formula; theory; remark; estimated Eg including tail states [eV]
a-(Al2O3)0.374(SiO2)0.374(Ta2O5)0.154(La2O3)0.098; ML-HSE06; a learned potential made the glass; 5.26